Estimated by a model fitted to DFT

Formula, Method, Remark, Work of separation (WoS) [J m⁻²]
AgInSe2(110) [I-42d]/CrSBr(001) [Pmmn] interface, estimated r2SCAN+rVV10, -, 0.17
IrGe4(0001) [P3121]/TaSi2(0001) [P6422] interface, estimated r2SCAN+rVV10, -, 2.97
PdTe2(0001) [P-3m1]/Sc5Ge3(0001) [P63/mcm] interface, estimated r2SCAN+rVV10, -, 2.34
Ba3SnO(110) [Pm-3m]/Ru(10-11) [P63/mmc] interface, estimated r2SCAN+rVV10, -, 1.92
ThO2(111) [Fm-3m]/Cu2S(102) [P43212] interface, estimated r2SCAN+rVV10, -, 0.89
CoSi2(110) [Fm-3m]/Nb3Sn(110) [Pm-3n] interface, estimated r2SCAN+rVV10, -, 4.34
Nb(110) [Im-3m]/RbDyS2(0001) [R-3m] interface, estimated r2SCAN+rVV10, this method failed a lab check: work of separation, 0.27
Ni3Ge(110) [Pm-3m]/RuAl(110) [Pm-3m] interface, estimated r2SCAN+rVV10, -, 4.69